Estimated by a model fitted to DFT

zinc-blende AlAs in F-43m, Hf on Al's site next to interstitial Li / estimated HSE06 / pairing energy ((Hf_Al–Li_i)⁰ formed from Hf_Al⁰ + Li_i⁺¹ + e⁻, isolated defects minus complex) 0.32 eV
silicon-I, Sn_Si–Mn_i pair / ML-HSE06 / pairing energy ((Sn_Si–Mn_i)⁰ formed from Sn_Si⁰ + Mn_i⁰, isolated defects minus complex) 0.1 eV
diamond (carbon), Br_C–Ge_C pair / ML-HSE06 / pairing energy (neutral defects, isolated defects minus complex) -0.04 eV
θ-Al2O3 in C2/m, N on O's site next to interstitial K / ML-HSE06 / pairing energy ((N_O–K_i)⁺¹ formed from N_O⁰ + K_i⁺¹, isolated defects minus complex) 0.08 eV
cubic magnesium oxide (MgO) in No. 225, B_Mg–K_Mg pair / ML-predicted HSE06 / pairing energy (Fermi level in the middle of the gap, isolated defects minus complex) 1.25 eV
cubic gallium arsenide, Re_Ga–Zn_Ga pair / ML-HSE06 / pairing energy (neutral defects, isolated defects minus complex) 0.98 eV
wurtzite gallium nitride, B_Ga–Ti_Ga pair / ML-predicted HSE06 / pairing energy ((B_Ga–Ti_Ga)⁺¹ formed from B_Ga⁰ + Ti_Ga⁺¹, isolated defects minus complex) 0.09 eV
cubic indium oxide, Cu_i–O_i pair / ML-estimated HSE06 / pairing energy (Fermi level at the host's own trapped hole's level, isolated defects minus complex) -0.94 eV